ML-r²SCAN gives the (112) facet of Zn2O(SO4) [I4/mcm] a valence band maximum below the vacuum level of 6.98 eV. ML-r²SCAN gives the (100) facet of intermetallic NaLaSn [F-43m] a valence band maximum below the vacuum level of 3.01 eV. ML-r²SCAN predicts that the (001) facet of LuOI [P4/nmm] has a valence band maximum below the vacuum level of 6.64 eV. ML-r²SCAN predicts that the (110) surface of ScSnSbS5 [Pna21] has a valence band maximum below the vacuum level of 5.86 eV. ML-r²SCAN gives the (100) surface of K2UW2O10 [P-1] a valence band maximum below the vacuum level of 5.74 eV. ML-r²SCAN+rVV10 gives the (210) facet of ordered CdTe0.2Se0.8 [I-4] a valence band maximum below the vacuum level of 5.83 eV. ML-r²SCAN predicts that the (10-1) facet of CaAlGeN3 [P2_1] has a valence band maximum below the vacuum level of 4.36 eV. ML-r²SCAN+rVV10 predicts that the (130) facet of Cs7Te2H4 [Cmmm] has a valence band maximum below the vacuum level of 2.61 eV. ML-r²SCAN+rVV10 gives the (212) facet of K2PdSi5S12 [P4/nbm] a valence band maximum below the vacuum level of 5.15 eV. ML-r²SCAN+rVV10 gives the (010) facet of GaSBr [Pca2_1] a valence band maximum below the vacuum level of 7.36 eV. ML-r²SCAN gives the (111) facet of NaLuZrVF10 [Fm-3m] a valence band maximum below the vacuum level of 3.82 eV. ML-r²SCAN predicts that the (021) facet of MgBeB4C4 [Cm] has a valence band maximum below the vacuum level of 4.49 eV. ML-GGA-PBEsol predicts that the (10-1) facet of MgCd2Si2GeS9 [C2/m] has a valence band maximum below the vacuum level of 6.17 eV. ML-r²SCAN gives the (-111) facet of BAsO3Se [P1] a valence band maximum below the vacuum level of 6.47 eV. ML-r²SCAN+rVV10 gives the (10-3) facet of bismuth indium telluride (BiIn3Te6) [P-1] a valence band maximum below the vacuum level of 5.34 eV. ML-r²SCAN gives the (10-10) facet of CaAl2Sb2O7 [R32] a valence band maximum below the vacuum level of 6.03 eV.